These calculated values have been blurred a little, so none is exact

crystal  case  functional  result
germanium  Ga on interstitial sites with charge +1  approximate r2SCAN  energy barrier for diffusion (excluding formation) (in all three dimensions) 1.53 eV
Y3Al5O12  interstitial Na carrying total charge +1, garnet  approximate HSE06  migration barrier (along [1 -1 1]) 0.3 eV